# ML estimates for materials that may not exist (not first-principles results)

Mo(110) in contact with NiSi2(111) by ML-r²SCAN+rVV10 (remark: this method failed a lab check) → work of separation W_sep 3.9 J/m2
Mg(0001) in contact with anatase-structured TiO2(101) by ML-r²SCAN+rVV10 (remark: this method failed a lab check) → work of separation W_sep 1.1 J/m2